# Values estimated by a neural network for materials that may not exist (not simulated directly)

Calculations on Sr2Ir3Y5 intermetallic (Ibam) with ML-r²SCAN yield a reflectivity for light of wavelength 633 nm of 46.6 %.
Calculations on Y3Mg3RhCuZn (P-6) with ML-r²SCAN yield a reflectivity for light of wavelength 633 nm of 62.5 %.
With ML-r²SCAN, we obtain for Sr3Al8Co4Cu5 intermetallic (R-3) a reflectivity for light of wavelength 633 nm of 53.5 %.
Calculations on Mg5Ir4In intermetallic (C2/m) with ML-r²SCAN yield a reflectivity for light of wavelength 633 nm of 63.9 %.